Estimates, from a fitted model

# ML-estimated highest phonon frequency [cm-1]; ML-estimated total thermal conductivity [W/(m K)]; ML-estimated volume per atom [Å³]; ML-estimated Debye characteristic temperature [kelvin]; ML-estimated enthalpy of formation from the elements [eV/atom]
Ca2Sn7O16 (calcium tin oxide) 770, 4.14, 12.09, 477, -2.20
VSi2AgO6 1100, 3.61, 11.11, 497, -2.56
RbAl0.92Ga0.08F4 (rubidium aluminum gallium fluoride) 650, 2.39, 14.05, 392, -3.66
intermetallic Zr0.75Dy0.25V2 (Fd-3m) 290, 11.1, 17.47, 234, -0.05
P21/c Ca2GaAsO6 830, 3.84, 10.88, 613, -2.58
Pmn21 BiHS2 1500, 1.10, 20.3, 188, -0.25
Ga5SnSb3S4 350, 2.03, 24.8, 239, -0.53
nickel hexafluorosilicate 740, 4.68, 11.08, 493, -2.97
NaSr2ClO6 900, 1.58, 13.13, 397, -1.80
Lu3Fe5O12 (lutetium iron oxide) 730, 5.8, 11.62, 487, -2.56
NiCoP0.95As0.05 430, 6.9, 11.06, 437, -0.54
barium orthothiophosphate 590, 1.31, 25.7, 247, -1.53
Li1.29Mn3Ni1.71O8 (lithium manganese nickel oxide) 680, 4.31, 9.74, 538, -1.86
P-1 BBeGeHO9P2 1900, 2.83, 11.01, 517, -2.31
I-42d BeSiAs2 550, 59, 18.72, 456, -0.29
Cs3VSe4 (cesium vanadium selenide) 370, 0.61, 38.6, 121, -1.22